Machine-learning estimates, not calculations

crystal & space group & system & functional & result \\
\hline
anatase TiO2 & - & substitutional Cl on the O sublattice diffusing with a O vacancy, q = +1 & ML-estimated r2SCAN & hopping barrier for long-range diffusion 2.74 eV \\
GeO2 & P42/mnm & vanadium migration by the interstitial mechanism, rutile, charge +3 & ML-predicted DFT-r2SCAN & migration barrier 1.34 eV \\
ZrO2 & - & +2 state of Ge interstitial, tetragonal & ML-predicted HSE06 & energy barrier for diffusion (excluding formation) 1.84 eV \\
Au & - & interstitially diffusing F, fcc & ML-predicted r2SCAN & long-range migration barrier 0.34 eV \\
BAs & F-43m & Ba hopping via vacancies, zinc-blende, on B's site, paired with a vacancy of B, charge +2 & ML-predicted HSE06 & migration enthalpy 3.9 eV \\
Co & - & Co-site Br with an adjacent Co vacancy, hcp & surrogate r2SCAN & kinetic barrier to long-range diffusion 0.87 eV \\
BN & F-43m & Cd(i) in the +2 charge state, zinc-blende & estimated r2SCAN & energy barrier for diffusion (excluding formation) 1.64 eV \\
SnO & P4/nmm & interstitial Sb atom [-1], tetragonal & estimated r2SCAN & migration barrier 0.75 eV \\
CaF2 & - & Al_int, q = -1, fluorite-type & ML-r2SCAN & migration barrier 0.94 eV \\
LiTaO3 & R3c & As in interstitial configuration carrying total charge +5, rhombohedral & ML-estimated r2SCAN & migration barrier 2.91 eV \\
bixbyite In2O3 & - & +1 state of the interstitial Ru atom & estimated r2SCAN & hopping barrier for long-range diffusion 1.34 eV \\
θ-Al2O3 & - & As_O–V_O complex [-1] & estimated r2SCAN & migration enthalpy 4.17 eV \\